Within ML-r2SCAN, a crystalline MoV gate electrode on amorphous ZrO$_{2}$, with 4.5 O/nm² at the interface (remark: a learned potential made the glass) is found to have a unrelaxed work of separation of 3.13 J/m².
Within ML-r2SCAN+rVV10 with HSE06 band edges, NiAl(110) on Li3PO4(110) (lithiophosphate structure) is found to have an electron barrier of 4.49 eV.
amorphous 39Al$_{2}$O$_{3}$-52.9WO$_{3}$-8.1P$_{2}$O$_{5}$ (mol%) was studied in ML-r2SCAN (remark: a learned potential made the glass), where its static dielectric constant equals 7.26.
K2Na2CeNpMnBr12 (P21/m) was studied in ML-r2SCAN+U, where its hole mass equals 19.4 m_e.